Sc4Zr8Ca2C12N in C2, no. 5
functional: ML-r²SCAN
B0: 169 GPa

Li3La3In8 in Immm
functional: ML-r²SCAN+rVV10
B0: 51 GPa

TiPbKCsO4 in R3, no. 146
functional: ML-r²SCAN
B0: 28 GPa

Cu2Ba2KO2F5 in Fm-3, no. 202
functional: ML-r²SCAN+rVV10
B0: 79 GPa

Cd3Hg3Cs4Si2Se12 in C2/c, no. 15
functional: ML-r²SCAN
B0: 23 GPa

PrMg4Co4As8 in P4222
functional: ML-r²SCAN
B0: 89 GPa

Zr26Ba3K6N39 in R3, no. 146
functional: ML-r²SCAN
B0: 125 GPa

Al2ZnCo12Sn15Pt in P-6m2
functional: ML-r²SCAN
B0: 117 GPa